Crystal & Symmetry & Case & Theory & Remark & Result \\
\hline
a-SiAsTe (atomic ratio Si:As:Te = 5:18:77) & - & - & ML-r2SCAN+D3 & a learned potential made the glass & estimated electronic gap not counting tail states 0.95 eV \\
ZnNiGa₂ & Cmcm & Ga_Ni + Ni_Ga antisite pair, charge: 0 & ML-r²SCAN & - & E_f (close antisite pair) 1.18 eV \\
YHfCoRh₃ & R3̄m & - & ML-r²SCAN & - & bulk modulus 174 GPa \\
(211)-oriented MgPd₄Cu₄ surface & I4/mmm & - & ML-r²SCAN & - & WF 4.43 eV \\
Ba₃Se₂S & C2/c & selenium self-interstitial, in the growth that favours it most & ML-r2SCAN+rVV10 with HSE06 band edges & further charges may be stable & formation energy with the Fermi level at midgap 1.39 eV \\
Nb10V14BeSn7H2 & Cmmm & (100) surface & ML-GGA-PBEsol & - & surface energy per unit area 2.09 J/m² \\
C₆H₆P₄NiO₂ & P2₁2₁2₁ & - & ML-r2SCAN+rVV10 & - & effective mass of electrons 5.8 m₀ \\
amorphous zirconia/crystalline TaIrV₂ interface, with 7 O/nm² at the interface & - & - & ML-r²SCAN & a learned potential made the glass & work of adhesion W_ad for rigid separation 3.29 J/m² \\
Ti₂Pd deposited on zinc telluride (001) & - & - & ML-r2SCAN with HSE06 band edges & this method failed a lab check & E_c − E_F at the interface 1.19 eV \\
I41/a NbO2(100) on I-42d CaGeN2(110) & - & - & ML-r2SCAN+rVV10 with HSE06 band edges & - & valence band offset ΔE_v (positive if lower in CaGeN₂) 0.97 eV \\
a-Hf–Lu–Al–O (18.2 at.% Hf, 9.5 at.% Lu, 8.7 at.% Al and 63.6 at.% O) & - & - & ML-r²SCAN & a learned potential made the glass & static dielectric constant 15.6 \\
LaBrClF & P-421m & at 300 K & ML-r²SCAN & - & k_L (no isotope scattering) 2.23 W/m·K \\
iridium monosilicide deposited on Ga₂AsSb(001) & - & - & ML-r²SCAN & - & areal energy density of the interface 1.15 J/m² \\
R-3 CrBr3(0001) on Pm-3m Na3OCl(100), fit 3 & - & - & ML-r2SCAN+rVV10 with HSE06 band edges & - & valence band offset ΔE_v (positive if lower in Na₃OCl) -1.32 eV \\
Mg₂Sc₃SbO₈ & R3̄m & - & ML-HSE06 & - & estimated band gap 3.02 eV \\
BaLaCa₂Co & P4/mmm & - & ML-r²SCAN & - & enthalpy of formation 0.10 eV per atom \\